Estimates from a network trained on simulations for known or invented materials (not first-principles results).

Task: estimate the ML-r²SCAN result for Ta4Nb2O15 (C2/c).
Answer: minimum lattice thermal conductivity κ_min 1.21 W/m·K